# Learned estimates of DFT results for materials that may not exist (not simulated directly)

Calculations on Ba2NbMoO6 (#44) with ML-r²SCAN+U yield an energy difference from the first conduction band to the next with the same spin of 0.48 eV. Calculations on Ce2US5 (Pnma) with ML-r²SCAN+rVV10 yield an energy difference from the first conduction band to the next with the same spin of 0.06 eV. Calculations on Li2FeLaO4 (#14) with ML-r²SCAN+U yield an energy difference from the first conduction band to the next with the same spin of 0.00 eV. With ML-r²SCAN+rVV10, we obtain for Fr2Cr2SnSe6 (#12) an energy difference from the first conduction band to the next with the same spin of 0.21 eV. With ML-DFT-r2SCAN, we obtain for AlIn2V2Se8 (#44) an energy difference from the first conduction band to the next with the same spin of 0.09 eV. Calculations on CuC10As2H8I2Cl2 (#2) with ML-r²SCAN+rVV10 yield an energy difference from the first conduction band to the next with the same spin of 0.63 eV. Calculations on Ca3Fe2Ta6O21 (#15) with ML-r²SCAN+U yield an energy difference from the first conduction band to the next with the same spin of 0.00 eV. With ML-r²SCAN+U, we obtain for MnTaSb2O7 (#5) an energy difference from the first conduction band to the next with the same spin of 0.39 eV. Calculations on Ti3AgGe2Ru2O14 (#9) with ML-DFT-r2SCAN yield an energy difference from the first conduction band to the next with the same spin of 0.03 eV. Calculations on Mg6V9PtO17 (#1) with ML-r²SCAN+U yield an energy difference from the first conduction band to the next with the same spin of 0.30 eV. Calculations on NaCrZr2F11 (#2) with ML-r²SCAN+U yield an energy difference from the first conduction band to the next with the same spin of 0.09 eV. With ML-r²SCAN+U, we obtain for Mn2VO6 (#14) an energy difference from the first conduction band to the next with the same spin of 0.05 eV. With ML-r²SCAN+U, we obtain for Mg2Ni2Mo2As3PO18 (#2) an energy difference from the first conduction band to the next with the same spin of 0.04 eV. With ML-r²SCAN+U, we obtain for Mg14AlCrO16 (#47) an energy difference from the first conduction band to the next with the same spin of 0.82 eV. With ML-DFT-r2SCAN, we obtain for Ag6NiF8 (C2/m) an energy difference from the first conduction band to the next with the same spin of 2.16 eV. With ML-r²SCAN+rVV10, we obtain for FrRbCuBr4 (#11) an energy difference from the first conduction band to the next with the same spin of 0.02 eV. With ML-r²SCAN+U, we obtain for Co2FeTaO7 (#74) an energy difference from the first conduction band to the next with the same spin of 0.04 eV. Calculations on Na2Mn(NO3)4 (P21/c) with ML-DFT-r2SCAN yield an energy difference from the first conduction band to the next with the same spin of 0.00 eV. Calculations on MnAs2O6 (#162) with ML-r²SCAN+U yield an energy difference from the first conduction band to the next with the same spin of 1.56 eV. Calculations on Y2NiB4O10 (#14) with ML-r²SCAN+U yield an energy difference from the first conduction band to the next with the same spin of 0.00 eV. With ML-r²SCAN+U, we obtain for V2F7 (Imma) an energy difference from the first conduction band to the next with the same spin of 0.01 eV. With ML-DFT-r2SCAN, we obtain for Ac2CuGe4O12 (#2) an energy difference from the first conduction band to the next with the same spin of 1.57 eV. With ML-DFT-r2SCAN, we obtain for Rb2Rh3US6 (#69) an energy difference from the first conduction band to the next with the same spin of 0.04 eV. Calculations on C5H14I2O7Se2V (#4) with ML-r²SCAN+rVV10 yield an energy difference from the first conduction band to the next with the same spin of 0.01 eV.